Output of a DFT surrogate for known or invented materials

ML-r²SCAN+rVV10 with HSE06 band edges predicts that Be(0001) bonded to YF3(010) has an electron barrier of 4.0 eV.
ML-r²SCAN+rVV10 with HSE06 band edges predicts that La(111) bonded to polar orthorhombic hafnia-structured ZrO2(110) has an electron barrier of 1.1 eV.
ML-r²SCAN+rVV10 with HSE06 band edges predicts that Ir(001) on K-ended KMgF3(001) (cubic perovskite structure) has an electron barrier of 6.2 eV.
ML-r²SCAN+rVV10 with HSE06 band edges gives Sb(0001) bonded to anatase-structured TiO2(101) an electron barrier of 0.3 eV.